Rough figures, taken from calculations and perturbed at random

{"formula": "GaAs (gallium arsenide)", "case": "S-for-As substitution paired with a Ga antisite on the As site", "xc": "approximate HSE", "complex binding energy (EF at the VBM, positive = bound) [eV]": 0.43}